Predictions of a model fitted to DFT for real and hypothetical materials (not simulated directly)

ML-DFT-r2SCAN run on Y₁₁MoF₃₆ (P1) finished: shear modulus = 50 GPa
ML-DFT-r2SCAN run on PtSi4 (I4/mmm) finished: shear modulus = 45 GPa